Q: What does ML-r2SCAN+rVV10 give for TlBiO2 (C2/c, No. 15) (T = 300 K)?
A: The κ_lat is 1.9 W/m-K.